According to ML-DFT-r2SCAN, orthorhombic Al1 Ca1 Ge3 (Fmm2) has a permittivity at 633 nm (ε2) of 20.4.